Output of a DFT surrogate for known or invented materials.

ML-r²SCAN predicts that the (111) surface plane of yttrium nickel silicide (Y₁₂Ni₆Si) in Im-3 has a work function of 3.3 eV.
ML-r2SCAN+rVV10 gives rubidium platinum telluride (RbPt₂Te₃) in R-3m a formation energy of -0.6 eV per atom.
ML-HSE06 gives the (001) surface plane of sodium manganese phosphide (NaMnP) in P4/nmm (from the bulk band edges) an ionization energy of 2.5 eV.
ML-r²SCAN gives C6H15NO4 in P-3 (remark: without LO-TO splitting) a highest zone-center phonon of 3312 cm⁻¹.
ML-r2SCAN+rVV10 predicts that 1L platinum disulfide on a magnesium(0001) electrode has a unrelaxed work of separation of 2.0 J/m².
ML-HSE06 gives a-Te₈₇Ga₉Ge₄ (remark: a learned potential made the glass) an estimated gap without tail states of 1.2 eV.
ML-r²SCAN predicts that the (100) surface plane of Mg-Ni compound MgNi₇ in Fm-3m has a surface energy of 2.2 J/m².
an ML model of the study of a defect (r2SCAN+rVV10, against HSE06's band edges) predicts that the point defect Nb_Mo in Mo₂SiS₆ in Cmm2 (remark: further charges may be stable) has a defect's formation energy in mid-gap, under the growth that favours it of -0.2 eV.
ML-r²SCAN gives the (10-10) surface plane of Rh-In-Ga compound Rh₃In₃Ga in R-3m a surface energy of 1.2 J/m².
ML-r²SCAN gives a (001)-oriented KAg₂(SO₄)₂(OH)₂ surface in C2/m (from the bulk band edges) an ionization energy of 6.5 eV.
ML-HSE06+SOC predicts that the In₀.₇₅Ga₀.₂₅As₀.₇₅Sb₀.₂₅/In₀.₇₅Al₀.₂₅As₀.₃₇₅P₀.₆₂₅ heterojunction on a (001) InP substrate (remark: this method failed a lab check) has a hole barrier from the first layer into the second of 0.8 eV.
ML-r2SCANh predicts that ordered BeTe₀.₅S₀.₅ in Pna2₁ has a static dielectric constant of 8.
ML-r²SCAN gives a-Te₄₁S₃₁Mg₂₈ (remark: a learned potential made the glass) a static dielectric constant of 19.
ML-r²SCAN gives the (001) surface plane of V-Zn compound V₂Zn₃ in I4/mmm a work function of 3.9 eV.
an ML model of the study of a defect (r2SCAN+rVV10, against HSE06's band edges) predicts that the point defect P_S in Ag₂CdSnSe₂S₂ in C2 (remark: further charges may be stable) has a defect's formation energy in mid-gap, under the growth that favours it of 1.5 eV.
ML-r2SCAN+rVV10 gives amorphous P19Se59As22 (remark: a learned potential made the glass) a density of 4.0 g/cm³.
ML-r2SCAN+rVV10 with HSE06 band edges gives monolayer PtTe2 on Cu3Au(111) (remark: this method failed a lab check) an electron barrier of 0.8 eV.
ML-r²SCAN predicts that the Re-Ag compound ReAg₂ in I4₁/amd (remark: without LO-TO splitting) has a highest zone-center phonon of 223 cm⁻¹.
ML-r²SCAN gives the (101) surface plane of actinium chromium rhodium selenide (Ac₃CrRh₂Se₉) in Pnma (from the bulk band edges) an ionization energy of 5.0 eV.
ML-r2SCAN with HSE06 band edges predicts that ZrZn2 on β-Ga2O3(100) (remark: this method failed a lab check) has an electron barrier of 0.1 eV.
ML-r2SCAN+U, with HSE06's ε∞ gives rhodium vanadium oxide (RhV₃O₉) in I222 a static dielectric constant of 10.
ML-r²SCAN gives a (4-2-21)-oriented Ge₂Te₃ surface in P-3 an ionization energy of 5.3 eV.
ML-r²SCAN predicts that the Y-Au-Al compound Y₃Au₄Al₇ in P2₁/m has a formation energy of -0.7 eV per atom.
ML-r²SCAN predicts that Na2CaY2Mg7 in R-3m has an estimated band gap of 0.0 eV.
ML-r2SCAN and r2SCAN+rVV10 gives Ba₉La₆SO₂₀ in Pmc2₁ a static dielectric constant of 27.
ML-HSE06+SOC gives AlAs0.125Sb0.875/In0.125Al0.875As0.125P0.0625Sb0.8125 on GaAs(001) (remark: this method failed a lab check) a hole barrier from the first layer into the second of 0.0 eV.
ML-r2SCAN+rVV10 with HSE06 band edges gives monolayer MoSi2N4 on Al(111) (remark: this method failed a lab check) an electron barrier of 0.2 eV.
ML-r2SCAN+rVV10 gives P63mc GaN(10-10) on P21/m ZrS3(001) (remark: this method failed a lab check) a work of separation of 0.4 J/m².
ML-r²SCAN predicts that the Mg-Al-In-Pd compound Mg₁₁Al₂In₅Pd in Cm has a plasma frequency of 4.4 eV.
ML-HSE06+SOC gives the Cd₀.₇₅Zn₀.₂₅Te/Cd₀.₉₃₇₅Zn₀.₀₆₂₅Te heterojunction on a (001) MgTe substrate (remark: this method failed a lab check) a hole barrier from the first layer into the second of 0.0 eV.
ML-r2SCAN with hybrid band edges predicts that amorphous Hf0.9La0.1O1.95 on monolayer WS2 (remark: a learned potential made the glass; this method failed a lab check) has an electron barrier of 2.2 eV.
ML-r²SCAN predicts that Ir and Sn on each other's sites in IrSn in P63/mmc (charge: 0) has an energy to exchange two nearby atoms of 3.2 eV.